Q: What does ML-r2SCAN+rVV10 give for the I4/mmm La$_2$BiO$_2$ (101)/P6$_3$/mmc Mg (0001) interface (remark: this method failed a lab check)?
A: The work of separation is 0.9 J/m².

Q: What does ML-r2SCAN+rVV10 give for the P-62m Pd$_2$Si (11-21)/P4$_2$/mnm ZnF$_2$ (100) interface, coincidence cell 2 (remark: this method failed a lab check)?
A: The work of separation is 0.8 J/m².

Task: estimate the ML-r2SCAN+rVV10 result for the C2/c Li$_3$TaO$_4$ (001)/P-31m CaSb$_2$O$_6$ (10-12) interface (remark: this method failed a lab check).
Answer: work of separation 1.4 J/m²

Q: What does ML-r2SCAN+rVV10 give for the P6$_3$/mmc Os (10-10)/I-42d SiO$_2$ (101) interface (remark: this method failed a lab check)?
A: The work of separation is 2.4 J/m².

Q: What does ML-r2SCAN+rVV10 give for the F-43m ZnTe (110)/R-3c InF$_3$ (0001) interface (remark: this method failed a lab check)?
A: The work of separation is 0.6 J/m².

Task: estimate the ML-r2SCAN+rVV10 result for I-42d CuGaSe2(110) on Pnma SrZrO3(001) (remark: this method failed a lab check).
Answer: work of separation 1.2 J/m²

Task: estimate the ML-r2SCAN+rVV10 result for R-3m Y2C(0001) on Fm-3m PbSe(111) (remark: this method failed a lab check).
Answer: work of separation 2.2 J/m²

Q: What does ML-r2SCAN+rVV10 give for P-3m1 Cs2PtC2(10-10) on Imma NiFe2O4(010) [spinel (110)], fit 2 (remark: this method failed a lab check)?
A: The work of separation is 0.7 J/m².

Task: estimate the ML-r2SCAN+rVV10 result for the Fm-3m Pt (111)/Cmcm La$_3$TaO$_7$ (110) interface (remark: this method failed a lab check).
Answer: work of separation 1.3 J/m²

Task: estimate the ML-r2SCAN+rVV10 result for the Pm-3m RuAl (110)/P6$_3$mc MoN (10-10) interface (remark: this method failed a lab check).
Answer: work of separation 3.8 J/m²

Q: What does ML-r2SCAN+rVV10 give for the I-43m Ca$_4$Al$_6$O$_{13}$ (100)/P4/nmm LaOF (001) interface (remark: this method failed a lab check)?
A: The work of separation is 1.2 J/m².

Task: estimate the ML-r2SCAN+rVV10 result for F-43m InAs(110) on Fm-3m ScB12(111) (remark: this method failed a lab check).
Answer: work of separation 1.9 J/m²

Task: estimate the ML-r2SCAN+rVV10 result for the P6$_3$/m Si$_3$N$_4$ (11-20)/Fm-3m CaF$_2$ (111) interface (remark: this method failed a lab check).
Answer: work of separation 1.6 J/m²

Task: estimate the ML-r2SCAN+rVV10 result for the Fm-3m CdF$_2$ (110)/Pmc2$_1$ AlGaN$_2$ (100) [wurtzite (11-20)] interface (remark: this method failed a lab check).
Answer: work of separation 2.1 J/m²

Q: What does ML-r2SCAN+rVV10 give for the I4/mmm In (001)/Fddd SrN$_6$ (011) interface (remark: this method failed a lab check)?
A: The work of separation is 0.3 J/m².

Q: What does ML-r2SCAN+rVV10 give for the I4$_1$/amd Sn (110)/Pm-3m ThTe (110) interface (remark: this method failed a lab check)?
A: The work of separation is 1.6 J/m².

Q: What does ML-r2SCAN+rVV10 give for the F-43m ZnS (110)/F-43m InP (110) interface (remark: this method failed a lab check)?
A: The work of separation is 0.8 J/m².

Q: What does ML-r2SCAN+rVV10 give for the Pnma GdGaO$_3$ (100)/I-42d ZnSiAs$_2$ (110) interface (remark: this method failed a lab check)?
A: The work of separation is 1.5 J/m².

Task: estimate the ML-r2SCAN+rVV10 result for the C2/m Ni$_3$Sn$_4$ (001)/I-42m Zr$_3$GeO$_8$ (001) interface (remark: this method failed a lab check).
Answer: work of separation 0.9 J/m²

Task: estimate the ML-r2SCAN+rVV10 result for the I4/mcm Hf$_2$Si (001)/P6$_3$mc ZnO (10-10) interface (remark: this method failed a lab check).
Answer: work of separation 3.3 J/m²

Q: What does ML-r2SCAN+rVV10 give for the I4$_1$md NbP (001)/Ia-3 Dy$_2$O$_3$ (110) interface (remark: this method failed a lab check)?
A: The work of separation is 1.8 J/m².

Q: What does ML-r2SCAN+rVV10 give for the I4/mmm Pt$_2$Si (112)/P6$_3$mc GaN (10-10) interface (remark: this method failed a lab check)?
A: The work of separation is 2.2 J/m².

Task: estimate the ML-r2SCAN+rVV10 result for R-3m RbLaSe2(10-14) on I4/mmm Bi2O2Te(101) (remark: this method failed a lab check).
Answer: work of separation 0.6 J/m²

Task: estimate the ML-r2SCAN+rVV10 result for the Pmc2$_1$ ScAlN$_2$ (010) [wurtzite (10-10)]/P4mm BaTiO$_3$ (110) interface (remark: this method failed a lab check).
Answer: work of separation 1.5 J/m²

Task: estimate the ML-r2SCAN+rVV10 result for C2/m HgCdO2(100) on Pmc21 AlGaN2(010) [wurtzite (10-10)] (remark: this method failed a lab check).
Answer: work of separation 1.4 J/m²

Task: estimate the ML-r2SCAN+rVV10 result for the F-43m InAs (110)/I-42d AgGaS$_2$ (101) interface (remark: this method failed a lab check).
Answer: work of separation 0.7 J/m²

Task: estimate the ML-r2SCAN+rVV10 result for the P-4m2 Si$_3$Ge (210) [diamond structure (310)]/Fm-3m SrS (100) interface (remark: this method failed a lab check).
Answer: work of separation 0.7 J/m²

Task: estimate the ML-r2SCAN+rVV10 result for the Fm-3m Ir (111)/Pm-3m SrTiO$_3$ (100) interface (remark: this method failed a lab check).
Answer: work of separation 1.8 J/m²

Task: estimate the ML-r2SCAN+rVV10 result for the Pm-3m LaMg (111)/P6$_3$/mmc Lu (0001) interface (remark: this method failed a lab check).
Answer: work of separation 2.0 J/m²

Q: What does ML-r2SCAN+rVV10 give for the P2$_1$/m ZrTe$_3$ (001)/Fm-3m ScSe (100) interface (remark: this method failed a lab check)?
A: The work of separation is 1.0 J/m².

Task: estimate the ML-r2SCAN+rVV10 result for the P4$_1$2$_1$2 TeO$_2$ (100)/R-3c LaAlO$_3$ (0001) interface (remark: this method failed a lab check).
Answer: work of separation 1.0 J/m²

Q: What does ML-r2SCAN+rVV10 give for Pbam Y4C5(110) on P42/mnm RuO2(100) (remark: this method failed a lab check)?
A: The work of separation is 3.8 J/m².